| crystal | method | remark | tensile modulus [GPa] |
|---|---|---|---|
| amorphous B34Zr26Ti23Cr17 oxide | ML-r2SCAN+rVV10 | a learned potential made the glass | 84 |